Neural-network predictions for possibly hypothetical materials (not first-principles results)

Calculations on CrNi2Ir2 in Immm with ML-r2SCAN meta-GGA yield a minimum unscreened plasma frequency of 3.50 eV.
Calculations on Ca5Sn2Sb2 in Cmce with ML-r²SCAN+rVV10 yield a minimum unscreened plasma frequency of 1.08 eV.
Calculations on Th3Cd2C in Cmmm with ML-r2SCAN meta-GGA yield a minimum unscreened plasma frequency of 2.67 eV.
Calculations on MnAlV in P4/nmm with ML-r2SCAN meta-GGA yield a minimum unscreened plasma frequency of 1.86 eV.
With ML-r2SCAN meta-GGA, we obtain for LaFe2Co6 in Immm a minimum unscreened plasma frequency of 3.44 eV.
Calculations on CaLa2Mg9 in R-3m with ML-r2SCAN meta-GGA yield a minimum unscreened plasma frequency of 3.01 eV.
With ML-r2SCAN meta-GGA, we obtain for ScFePd6 in P4/mmm a minimum unscreened plasma frequency of 3.91 eV.
Calculations on Ba2Sc3Mn2 in Cmcm with ML-r2SCAN meta-GGA yield a minimum unscreened plasma frequency of 0.93 eV.
Calculations on TbNiIn in P-62m with ML-r2SCAN meta-GGA yield a minimum unscreened plasma frequency of 2.99 eV.
Calculations on Ca3Ni3B2Sb4Rh6 in I-4m2 with ML-r2SCAN meta-GGA yield a minimum unscreened plasma frequency of 1.81 eV.
Calculations on Ba2GeSi in Amm2 with ML-r2SCAN meta-GGA yield a minimum unscreened plasma frequency of 1.19 eV.
Calculations on Y3WGa2 in P4/mmm with ML-r2SCAN meta-GGA yield a minimum unscreened plasma frequency of 2.34 eV.
Calculations on BaY2MgZr2Pd6 in P4/mmm with ML-r2SCAN meta-GGA yield a minimum unscreened plasma frequency of 2.87 eV.
With ML-r2SCAN meta-GGA, we obtain for Mo31Si12 in P321 a minimum unscreened plasma frequency of 3.17 eV.
Calculations on V4Si7BiRu12 in P6_3mc with ML-r2SCAN meta-GGA yield a minimum unscreened plasma frequency of 0.91 eV.
Calculations on Mg5Zn2AgPd4Rh4 in P1 with ML-r2SCAN meta-GGA yield a minimum unscreened plasma frequency of 4.03 eV.
With ML-r2SCAN meta-GGA, we obtain for CsRh28Te4 in Cmcm a minimum unscreened plasma frequency of 1.48 eV.
Calculations on Ac4AsSe3 in I4/mmm with ML-r²SCAN+rVV10 yield a minimum unscreened plasma frequency of 4.47 eV.
With ML-r2SCAN meta-GGA, we obtain for ScHf2NbCo8 in R3m a minimum unscreened plasma frequency of 2.53 eV.
With ML-r2SCAN meta-GGA, we obtain for Au6ZnAg2 in Immm a minimum unscreened plasma frequency of 6.81 eV.
With ML-r2SCAN meta-GGA, we obtain for Sc2AlSb4Pd in C2/c a minimum unscreened plasma frequency of 2.07 eV.
Calculations on MoRh2Pt3 in Cmmm with ML-r2SCAN meta-GGA yield a minimum unscreened plasma frequency of 3.88 eV.
Calculations on Ba2SrIr2 in C2/m with ML-r2SCAN meta-GGA yield a minimum unscreened plasma frequency of 1.38 eV.
With ML-r2SCAN meta-GGA, we obtain for Mn5Zn10Sn9 in P-3 a minimum unscreened plasma frequency of 2.79 eV.